Machine-learning estimates, not calculations

When F interstitial in fcc Au is calculated with ML-estimated r2SCAN, the kinetic barrier to long-range diffusion is 0.35 eV.
We ran surrogate r2SCAN on C-site Zn with an adjacent C vacancy in TaC (space group Fm-3m) (rock-salt) and found that its energy barrier for diffusion (excluding formation) is 4.02 eV.
When the V_F-K_i pair in fluorite CaF2 is calculated with ML-predicted HSE06, the pair binding energy (v_F(+1) + K_i(+1) → v_F–K_i(+2)) is -0.3 eV.
When B on In's site next to O on P's site in zinc-blende InP is calculated with surrogate HSE06, the binding energy of the neutral pair is 0.36 eV.
When Te on Si's site next to interstitial vanadium (V, which isn't a vacancy) in diamond cubic Si (space group Fd-3m) is calculated with ML-predicted HSE06 hybrid DFT (remark: shallow levels aren't counted), the ε(+/0) − E_v is 1.05 eV.
We ran estimated HSE06 on the C_Se-Na_i complex in bulk 2H-WSe2 (remark: shallow levels aren't counted) and found that its +1/0 level, VBM-referenced is 0.09 eV.
We ran ML-predicted HSE06 on a Hf_Cu substitution next to a beryllium interstitial in Cu2O (space group Pn-3m) and found that its energy gain upon Hf_Cu(+1) + Be_i(0) → Hf_Cu–Be_i(+1) is 0.49 eV.
We ran ML-r2SCAN on Li on Ti moving with a neighbouring V_Ti in hcp Ti and found that its hopping barrier for long-range diffusion is 0.77 eV.
We ran ML-estimated HSE06 on the Be_Mg-Na_Mg pair in B1 MgO (remark: shallow levels aren't counted) and found that its energy of the +1/0 transition above the valence band top is 0.13 eV.
We ran surrogate HSE06 on a complex of a Ni_Ga substitution and an Y atom occupying a Ga site in wurtzite GaN (space group P63mc) (remark: shallow levels aren't counted) and found that its thermodynamic +1/0 level above the valence band is 0.21 eV.
When substitutional arsenic on the selenium sublattice paired with substitutional tellurium on the selenium sublattice in zinc-blende ZnSe is calculated with ML-HSE06 (remark: shallow levels aren't counted), the E(+1/0) − E_VBM is 0.5 eV.
We ran ML-r2SCAN on the interstitial As atom in the 0 charge state in 3C-SiC and found that its migration barrier is 1.79 eV.
We ran ML-predicted HSE06 on the 1NN complex of O at a site normally held by N with one Mn atom in place of a host Al atom in 2H-AlN and found that its binding energy for E_F pinned at the valence band's top is -1.17 eV.
When Lu on the Hf site paired with a N atom occupying an O site in HfZrO4 (space group Pc) (an ordered alloy) is calculated with ML-estimated HSE06, the energy released by the reaction Lu_Hf(-1) + N_O(-1) → Lu_Hf–N_O(-2) is -0.36 eV.
We ran ML-estimated HSE06 on an As_Ga substitution paired with Cl substituting for O in β-Ga2O3 (space group C2/m) (remark: shallow levels aren't counted) and found that its transition level above valence band (+3/+1) is 2.27 eV.
We ran estimated HSE06 on the Mo_Cd-V_Te pair in zinc-blende CdTe (space group F-43m) and found that its binding energy when E_F lies at mid-gap is 0.25 eV.
When Sr in place of one Hf atom paired with interstitial Fe in monoclinic HfO2 (space group P21/c) is calculated with estimated HSE06 (remark: shallow levels aren't counted), the transition level above valence band (0/-1) is 2.87 eV.
We ran ML-predicted HSE06 on Si at a site normally held by B directly beside substitutional La on the B site in hexagonal BN and found that its fixed-charge binding energy (q = +2) is -0.03 eV.
We ran ML-DFT-HSE06 on Ba on a lattice site adjacent to the vanadium interstitial in Ge (remark: shallow levels aren't counted) and found that its (+1/0) thermodynamic transition level above the valence band edge is 0.39 eV.
When a complex of C at an O site and a H interstitial in hafnon, HfSiO4 is calculated with ML-HSE06, the charge-conserving binding energy for C_O(-1) + H_i(+1) → C_O–H_i(0) is 2.28 eV.
We ran ML-estimated HSE06 on a single N vacancy with a single Hf atom replacing Si as its nearest neighbour in β-Si3N4 (space group P63/m) and found that its reaction energy gain for Hf_Si(0) + v_N(0) → Hf_Si–v_N(0) is 1.78 eV.
We ran estimated r2SCAN on the +1 state of Ga on interstitial sites in tetragonal SrTiO3 and found that its migration enthalpy is 0.91 eV.
We ran ML-predicted HSE06 on a complex of strontium substituting for germanium and a copper interstitial in alpha-quartz GeO2 (space group P3121) (remark: shallow levels aren't counted) and found that its transition level above valence band (0/-1) is 2.63 eV.
When a nearest-neighbor pair of Re on the Al site and a Ca_La substitution in rhombohedral LaAlO3 is calculated with surrogate HSE06, the binding energy (positive if they attract) (Fermi level at mid-gap) is 0.43 eV.
We ran surrogate HSE06 on interstitial H next to interstitial Mn in zircon (ZrSiO4) and found that its neutral binding energy is 2.25 eV.
We ran surrogate HSE06 on Be on W's site next to Be on W's site in bulk 2H-WS2 and found that its complex binding energy with E_F at mid-gap is 0.13 eV.
We ran ML-r2SCAN on mobile interstitial H carrying total charge -1 in ZnTe (zinc-blende) and found that its hopping barrier for long-range diffusion is 0.93 eV.
We ran ML-predicted HSE06 on a nearest-neighbor pair of a Nb_In substitution and magnesium substituting for gallium in CuAu-I ordered InGaAs2 (space group P-4m2) (an ordered alloy) (remark: shallow levels aren't counted) and found that its position of the +1/-1 level above the VBM is 0.55 eV.
When a complex of a Nb atom occupying a Si site and Sn replacing a Si atom in α-quartz SiO2 (space group P3221) is calculated with ML-predicted HSE06, the binding energy (positive if they attract) (Fermi level at mid-gap) is 0.05 eV.
We ran ML-estimated HSE06 on Ca on Al's site next to interstitial Cr in alpha-Al2O3 (space group R-3c) and found that its complex binding energy with E_F at the valence band's top is 0.05 eV.
We ran ML-estimated r2SCAN on B on interstitial sites [+1] in ZrO2 (space group P42/nmc) (tetragonal) and found that its long-range migration barrier is 1.26 eV.
We ran estimated HSE06 on a vacancy of Zn next to interstitial O in B4 ZnO (remark: shallow levels aren't counted) and found that its transition level above valence band (+2/+1) is 0.11 eV.